Crystal, Space group, System, Functional, Remark, Result
Sc5Hf2B13, Pm, (10-1) surface, an ML model of the study of adsorption in HSE06+D4 (starting from r²SCAN's structures), -, HSE06+D4 adsorption energy of nitrogen -2.57 eV
"ZnS(0001)A (P6₃mc) [4H polytype] on top of AgScSe₂(101̄0) (P3̄m1), fit 2", -, -, ML-r²SCAN+rVV10 with HSE06 band edges, -, valence band discontinuity ΔEv (positive if higher in ZnS) -1.46 eV
Co₂Ga₄O₉, C2/m, (201)-oriented surface, ML-DFT (r2SCAN), -, specific surface energy 1.39 J/m2
"InₓAl₁₋ₓSb (x = 0.3125)/In₀.₇₅Al₀.₂₅As₀.₅₆₂₅Sb₀.₄₃₇₅ heterojunction, (001) orientation, at the in-plane lattice constant of InAs", -, -, ML-HSE06+SOC, this method failed a lab check, conduction band discontinuity ΔEc (positive if higher in In₀.₇₅Al₀.₂₅As₀.₅₆₂₅Sb₀.₄₃₇₅) -0.83 eV
Ta₃Ni₅Sb₅, C2, "neutral tantalum monovacancy (V_Ta), in the tantalum-rich limit", ML-DFT (r2SCAN), -, ΔEf 2.96 eV
a-W₀.₇₈Ca₀.₂₂O₂.₅₆, -, -, ML-r²SCAN with HSE06's shift, a learned potential made the glass; this method failed a lab check, estimated band gap energy by the Tauc method 4.29 eV
copper metastannate, R3̄, -, "ML-r²SCAN, quasi-harmonic to first order", -, r²SCAN orientation-averaged coefficient of linear thermal expansion at 300 K 6.0 ×10⁻⁶ K⁻¹
Rb(NH₃)(BH₄)₂, P2/c, -, ML-DFT (r2SCAN), without LO-TO splitting, top zone-centre optical mode 3246 cm^-1
BaMg₅Ge₂, Cmcm, -, ML-DFT (r2SCAN), -, formation energy from the elements -0.31 eV/atom
KBaBi₂O₆, I4̄2m, (103)-oriented surface, ML-DFT (r2SCAN), -, specific surface energy 0.84 J/m2
Ni(001) on CeO2(110) (fluorite structure), -, -, ML-r²SCAN+rVV10 with HSE06 band edges, -, barrier height ΦBn 0.87 eV
LiAlSe2, I-42d, "Li vacancy, in the growth that favours it most", ML-r²SCAN+rVV10 with HSE06 band edges, further charges may be stable, formation energy (EF = Eg/2) 0.04 eV
Li₂HgSe, Fm3̄m, "neutral selenium monovacancy (V_Se), in the selenium-rich limit", ML-r²SCAN+rVV10, -, ΔEf 3.53 eV
"Ti₃AlC₂(0001) (P6₃/mmc)/AlSb(110) (F4̄3m), fit 3", -, -, ML-r²SCAN+rVV10 with HSE06 band edges, this method failed a lab check, barrier height ΦBn 0.82 eV
Rb₂Cd₃Br₈, C2/m, -, ML-r²SCAN+rVV10, -, estimated E_gap 3.53 eV
Cu₃NbS₄(100) (P4̄3m)/InP(110) (F4̄3m) junction, -, -, ML-r²SCAN+rVV10, this method failed a lab check, work of separation 0.69 J/m2
La2Pd4Pt9, I4/m, (100) surface, ML-DFT (r2SCAN), -, DFT-r2SCAN OH adsorption energy -0.83 eV
6H-SiC(0001) covered by TiNi₂Ga, -, -, ML-r²SCAN with HSE06 band edges, this method failed a lab check, barrier height ΦBn 0.80 eV
CdSb₄(NF₃)₆S₇, P1̄, -, ML-hybrid DFT (HSE06), -, estimated E_gap 3.26 eV
Sr₂MgRh, P3̄1m, "neutral rhodium monovacancy (V_Rh), in the rhodium-rich limit", ML-DFT (r2SCAN), -, ΔEf 1.00 eV
HgHfP₂S₆, R3, -, ML-r²SCAN+rVV10, -, estimated E_gap 1.81 eV
NaTi5Sn4, P-1, -, ML-DFT (r2SCAN), -, estimated E_gap 0.00 eV
Ag₂CuPSe₄, Pmn2₁, (010)-oriented surface, an ML model of the study of adsorption in HSE06+D4 (starting from r²SCAN's structures), -, HSE06+D4 adsorption energy of sulfur 0.87 eV
Mn₃RuO₂Ga₃, P6̄2m, -, ML-DFT (r2SCAN), -, Drude plasma energy ħΩ_p 3.02 eV
a-Nb₀.₈₅Sr₀.₁₁Sc₀.₀₄OxNy (N/(N+O) = 0.2), -, -, ML-r²SCAN with HSE06's shift, a learned potential made the glass; this method failed a lab check, estimated band gap energy by the Tauc method 3.48 eV
Ir₃Ru/a-ZrO₂ gate stack, -, -, ML-DFT (r2SCAN), a learned potential made the glass, work of separation W_sep without relaxation 2.03 J/m2
Ba₃MgCd₂Se₆O₂₄, R3, -, ML-DFT (r2SCAN), -, mh* 14.0 m0
"NaTaₓSb₁₋ₓO₃ (x = 0.5)/PbSnₓTi₁₋ₓO₃ (x = 0.5) heterojunction, (001) orientation, at the in-plane lattice constant of KTaO₃", -, -, an ML model of a dielectric-dependent hybrid+SOC, this method failed a lab check, valence band discontinuity ΔEv (positive if higher in NaTa₀.₅Sb₀.₅O₃) -1.32 eV
a-Hf₀.₉₆Ti₀.₀₄O₂, -, -, ML-DFT (r2SCAN), a learned potential made the glass, zero-frequency dielectric constant 19.6
TbNi₄P, Cmmm, -, ML-DFT (r2SCAN), -, shear modulus 78 GPa
Y3RuSb4, P-3m1, (01-12) surface, ML-r²SCAN+rVV10, -, workfunction 4.13 eV
Li₃La₇Ge₂S₈, P1̄, (11̄2)-oriented surface, ML-DFT (r2SCAN), -, specific surface energy 0.59 J/m2